Neural-network predictions for real and hypothetical materials:

NaFe2ReW2O12 (C2/m) by ML-r²SCAN+U → largest spin magnetic moment in an atom-centered sphere 3.55 μB
MgZrMn₄Nb₂ (No. 123) by ML-r2SCAN meta-GGA → largest spin magnetic moment in an atom-centered sphere 3.55 μB
Mg3Ti8MnV4 (Ama2) by ML-r2SCAN meta-GGA → largest spin magnetic moment in an atom-centered sphere 2.65 μB
Cu₄YNp₃O₁₂ (No. 139) by ML-r²SCAN+U → largest spin magnetic moment in an atom-centered sphere 1.86 μB
K₂Cu₃Zn(AsO₄)₃F (No. 11) by ML-r²SCAN+U → largest spin magnetic moment in an atom-centered sphere 0.72 μB
SrLaMgRuO6 (Pc) by ML-r²SCAN+U → largest spin magnetic moment in an atom-centered sphere 1.60 μB
MnSn2F11 (C2) by ML-r²SCAN+U → largest spin magnetic moment in an atom-centered sphere 3.39 μB
Co₂MgAl (No. 225) by ML-r2SCAN meta-GGA → largest spin magnetic moment in an atom-centered sphere 0.95 μB